formula & space group & case & theory & frequency below which phonons contribute 50% of κ_L [cm-1] \\
\hline
monoclinic Cs3CrN3 & P2_1/c & evaluated at temperature T = 300 K & ML-r2SCAN meta-GGA & 31.3 \\
rhombohedral Cs5Te2Br12 & R-3m & evaluated at temperature T = 300 K & ML-r²SCAN+rVV10 & 17.7 \\
monoclinic TbAs3O9 & Cc & evaluated at temperature T = 300 K & ML-r2SCAN meta-GGA & 33.7 \\
rhombohedral Mg4CdSe5 & R3m & evaluated at temperature T = 300 K & ML-r2SCAN meta-GGA & 54.9 \\
YAsSe & Pnma & at 300 K & ML-r2SCAN meta-GGA & 86.0 \\
MgAl2Te4 & I-4 & at 300 K & ML-r²SCAN+rVV10 & 33.9 \\
orthorhombic Pd6Ga2S9 & F222 & evaluated at temperature T = 300 K & ML-r2SCAN meta-GGA & 41.1 \\
rhombohedral Na6WO6 & R-3 & evaluated at temperature T = 300 K & ML-r2SCAN meta-GGA & 54.7 \\
rhombohedral Ti3Si3P2O17 & R3m & evaluated at temperature T = 300 K & ML-r²SCAN+rVV10 & 72.7 \\
triclinic BaAu2GeTe3S & P1 & evaluated at temperature T = 300 K & ML-r²SCAN+rVV10 & 22.1 \\
hexagonal Ba3V2O3P4 & P6_3 & evaluated at temperature T = 300 K & ML-r2SCAN meta-GGA & 37.2 \\
orthorhombic Sn8Te3SeS4 & C222_1 & evaluated at temperature T = 300 K & ML-r²SCAN+rVV10 & 28.5 \\
orthorhombic TaCrIn6S19 & Pmmn & evaluated at temperature T = 300 K & ML-r²SCAN+rVV10 & 34.7 \\
tetragonal YAlO2Se & P4mm & evaluated at temperature T = 300 K & ML-r2SCAN meta-GGA & 88.9 \\
orthorhombic VAsP2O10 & Ama2 & evaluated at temperature T = 300 K & ML-r2SCAN meta-GGA & 73.6 \\
rhombohedral Mg2SBr2 & R-3m & evaluated at temperature T = 300 K & ML-r²SCAN+rVV10 & 63.0 \\
rhombohedral CaV(AsO3)2 & R-3 & evaluated at temperature T = 300 K & ML-r²SCAN+U & 57.1 \\
tetragonal Ho2Os2O7 & I-42m & evaluated at temperature T = 300 K & ML-r2SCAN meta-GGA & 48.8 \\
orthorhombic K2PtSe2 & Immm & evaluated at temperature T = 300 K & ML-r²SCAN+rVV10 & 45.5 \\
As2S3 & C2 & at 300 K & ML-r²SCAN+rVV10 & 40.1 \\
monoclinic AgMgInTe3 & Cm & evaluated at temperature T = 300 K & ML-r²SCAN+rVV10 & 20.7 \\
orthorhombic Ge2TeS & Pmc2_1 & evaluated at temperature T = 300 K & ML-r²SCAN+rVV10 & 54.2 \\
rhombohedral ZnMn(CO3)2 & R-3 & evaluated at temperature T = 300 K & ML-r²SCAN+U & 87.7 \\
monoclinic NbSe2Br2 & C2/m & evaluated at temperature T = 300 K & ML-r²SCAN+rVV10 & 35.6 \\
Ag4CdSi2S7 & Cc & at 300 K & ML-r²SCAN+rVV10 & 21.6 \\
triclinic FeHf(BO3)2 & P-1 & evaluated at temperature T = 300 K & ML-r²SCAN+U & 72.1 \\
orthorhombic Sc2HfO5 & Cmc2_1 & evaluated at temperature T = 300 K & ML-r2SCAN meta-GGA & 59.8 \\
tetragonal Na2ZnV2O7 & P4_2/mnm & evaluated at temperature T = 300 K & ML-r2SCAN meta-GGA & 44.8 \\
tetragonal Ag2CdGeSe4 & I-42m & evaluated at temperature T = 300 K & ML-r2SCAN meta-GGA & 36.1 \\
monoclinic Ba2Sc2Se5 & C2/c & evaluated at temperature T = 300 K & ML-r2SCAN meta-GGA & 33.4 \\
Be3ZnCd4S8 & P21/c & at 300 K & ML-r2SCAN meta-GGA & 31.7 \\
tetragonal SnPbSeS & P4bm & evaluated at temperature T = 300 K & ML-r²SCAN+rVV10 & 37.3 \\